Note: every value here is a machine-learned estimate of the named method's result; none was calculated or measured. Some random noise has been added.

In ML-estimated HSE, the complex binding energy (neutral pair from neutral constituents, positive if bound) associated with Bi on O's site next to interstitial vanadium in rutile TiO2 (P42/mnm) is 1.0 eV.
We report the ML-estimated HSE pairing energy (positive if bound) for neutral defects for nitrogen at the fluorine position adjacent to a vanadium interstitial defect in fluorite calcium fluoride as 7.4 eV.
For a Bi dopant on an O site paired with F at an interstitial site in anatase TiO2, ML-estimated HSE gives the binding energy (> 0 is attractive) for neutral defects as 2.7 eV.
For the E$_{bind}$ for neutral pair from neutral constituents (> 0 is attractive) for a pair made of a substitutional vanadium impurity at the Zr site and the H interstitial in baddeleyite (ZrO$_2$), the ML-estimated HSE value is about 1.49 eV.
For a complex of an interstitial Ta atom and an interstitial N atom in indium monophosphide, we find the ML-estimated HSE E_bind (> 0 is attractive) for neutral defects to be 2.66 eV.
Density functional theory with ML-estimated HSE puts the binding energy (positive if they attract) (between neutral defects) for gallium substituting for zinc next to a zinc vacancy defect in ZnSe (zinc(II) selenide) at 2.7 eV.
Q: What is the ML-estimated HSE binding energy E$_{b}$ (positive = bound) for neutral pair from neutral constituents for a nearest-neighbor W$_\text{Ga}$–W$_\text{i}$ pair in wurtzite GaN (P6$_{3}$mc, #186)? A: 0.99 eV.
The Eb (neutral pair from neutral constituents, energy released on pairing) that ML-estimated HSE assigns to the P_Hf–Fe_i complex in monoclinic HfO2 (#14) is about 4.2 eV.
The ML-estimated HSE binding energy Eb (neutral pair from neutral constituents, positive means attraction) for interstitial Au next to interstitial Li in hexagonal La2O3 (P-3m1) is 4.01 eV.
At the ML-estimated HSE level, the binding energy (positive if they attract) (between neutral defects) for Mg on Al's site next to interstitial F in theta-Al2O3 (C2/m) is 1.24 eV.
Based on ML-estimated HSE, the association energy (neutral pair from neutral constituents, energy released on pairing) for the H_S–Nb_i complex in zinc-blende ZnS is estimated at 3.02 eV.
With ML-estimated HSE, the association energy for neutral defects (isolated defects minus complex) for N on S's site next to P on Zn's site in zinc-blende ZnS (F-43m) is about 4.4 eV.
This section concerns a complex of S replacing O and Br replacing O (S_{O}–Br_{O}) in alpha-aluminum oxide (R-3c), whose binding energy E_b for neutral pair from neutral constituents (positive = bound) in ML-estimated HSE is about 0.19 eV.
System: O on Te's site next to Sr on Cd's site in zinc-blende CdTe (F-43m); functional: ML-estimated HSE; binding energy (positive if they attract) (between neutral defects): 1.06 eV.
For interstitial Cl next to interstitial Zr in Cu2O (Pn-3m), the ML-estimated HSE binding energy (positive if they attract) (between neutral defects) is 2.8 eV.
In the case of C on F's site next to interstitial Al in CaF2 (Fm-3m), the E$_b$ (neutral pair from neutral constituents, > 0 is attractive) from ML-estimated HSE is 4.19 eV.
For the E_bind (neutral defects, isolated defects minus complex) of a complex of vanadium at the B position and F at the N position in c-BN, ML-estimated HSE yields 1.1 eV.
For the Hf_i–Cl_O center in ZrSiO4 (No. 141), the binding energy for neutral pair from neutral constituents (energy cost of separating the pair) at the ML-estimated HSE level of theory is -0.92 eV.
